Q: What does ML-DFT-r2SCAN give for Al₂Ac [No. 191]?
A: The imaginary part of the dielectric constant due to interband transitions at 2 eV is 16.5.

Q: What does ML-DFT-r2SCAN give for Ga₂Co₂La₇ [No. 65]?
A: The imaginary part of the dielectric constant due to interband transitions at 2 eV is 22.1.

Q: What does ML-DFT-r2SCAN give for Sn₂FeGaCa₃ [No. 44]?
A: The imaginary part of the dielectric constant due to interband transitions at 2 eV is 17.5.

Task: estimate the ML-DFT-r2SCAN result for Mo₃IrY₃Ge₂ [No. 189].
Answer: imaginary part of the dielectric constant due to interband transitions at 2 eV 21.3

Task: estimate the ML-DFT-r2SCAN result for Mg₃Sb₄Bi [No. 12].
Answer: imaginary part of the dielectric constant due to interband transitions at 2 eV 15.4

Q: What does ML-DFT-r2SCAN give for O₂TaRu₃ [No. 123]?
A: The imaginary part of the dielectric constant due to interband transitions at 2 eV is 22.7.

Q: What does ML-DFT-r2SCAN give for Au₄LaCa₃ [No. 229]?
A: The imaginary part of the dielectric constant due to interband transitions at 2 eV is 5.23.

Q: What does ML-DFT-r2SCAN give for ZnY₆S₅ [No. 12]?
A: The imaginary part of the dielectric constant due to interband transitions at 2 eV is 9.4.